{"formula": "Ba2SrVO6", "sg": "P-31c", "xc": "ML-r²SCAN", "plasma frequency along the direction where it is lowest [eV]": 0.67}